ML-r²SCAN gives orthorhombic Ba6Ir (Pnma) a predicted bandgap of 0.0 eV.
ML-r²SCAN predicts that tetragonal Re2ScO6 (P422) has a shear modulus G of 107 GPa.
ML-r²SCAN predicts that amorphous SiO2/HfO2 with an oxide layer of 75% Th and 25% Ce (remark: a learned potential made the glass; this method failed a lab check; the HfO2 is largely crystalline) has a shift in threshold voltage of -0.44 V.
ML-r2SCAN+rVV10 with HSE06 band edges predicts that a Li vacancy in monoclinic Li2SiSe3 (P21/m) (in the growth that favours it most) (remark: further charges may be stable) has an E_form (EF at midgap) of 0.1 eV.
ML-HSE06+SOC predicts that the ZnSe0.625S0.375/Si0.1875Ge0.6875Sn0.125 heterojunction, pseudomorphic on GaAs(110) (remark: this method failed a lab check) has a conduction band offset Ec(Si0.1875Ge0.6875Sn0.125) − Ec(ZnS0.375Se0.625) of -0.1 eV.
ML-r²SCAN predicts that the (10-14) surface of Y4Cu3Ga (R-3m) has a γ_surf of 1.2 J/m².
ML-r²SCAN gives monoclinic Y6Ge7Mo2O29 (P21) a predicted bandgap of 2.9 eV.
ML-HSE06+SOC predicts that the Ga0.5In0.5As/aluminum arsenide heterojunction, pseudomorphic on GaAs0.4375P0.5625(110) (remark: this method failed a lab check) has a valence band offset Ev(In0.5Ga0.5As) − Ev(AlAs) of 0.8 eV.
ML-r2SCAN+rVV10 with HSE06 band edges gives dinickel silicide (101) deposited on trigonal lanthanum oxide (01-11) (remark: this method failed a lab check) an n-type Schottky barrier of 2.2 eV.
ML-r2SCAN+rVV10 with HSE06 band edges gives the potassium bromide (100)/tantalum borate (100) interface, coincidence cell 2 a valence band offset Ev(KBr) − Ev(TaBO4) of 1.3 eV.
ML-r2SCAN+U predicts that a neutral O vacancy in Li2MgSiO4 (Pmn21) (O-rich) has a ΔEf of 6.5 eV.
ML-r²SCAN gives the (011) surface of α-dimagnesium tricarbide (from the bulk band edges) an E_vac − E_VBM of 3.6 eV.